# ML estimates for real and hypothetical materials (not simulated directly)

Formula	Space group	Theory	Remark	Result
ScZrPd	Cmcm	ML-DFT (r2SCAN)	-	plasma energy ħω_p 3.7 eV
Pt(111) (Fm-3m)/BeO(10-10) (P63mc) interface	-	ML-r²SCAN+rVV10 with HSE06 band edges	this method failed a lab check	electron barrier height 5.6 eV
Y2Rh	Fd-3m	ML-DFT (r2SCAN)	-	plasma energy ħω_p 1.7 eV
AlTaO4 (aluminum tantalate)	P2/c	ML-DFT (r2SCAN)	-	average linear thermal expansion coefficient at 300 K 5 ppm/K